Surrogate-model predictions

compound  space group  case  functional  remark  result
monoclinic HfO2  -  extra Cr atom between lattice sites adjacent to an interstitial Cu atom  ML-estimated HSE06  shallow levels aren't counted  energy of the +5/+4 transition below the conduction band bottom 4.01 eV
diamond cubic Si  Fd-3m  Ag_Si-Pt_Si pair  ML-HSE06  shallow levels aren't counted  distance of the +1/0 level below the conduction band 0.84 eV
monoclinic Ga2O3  -  Ca substituting for Ga next to B occupying one Ga site  estimated HSE06  shallow levels aren't counted  transition level below conduction band (+1/0) 3.52 eV
α-Al2O3  -  Be_Al-Si_O complex  ML-estimated HSE06  shallow levels aren't counted  ε(+3/+1) measured down from the conduction band edge 4.96 eV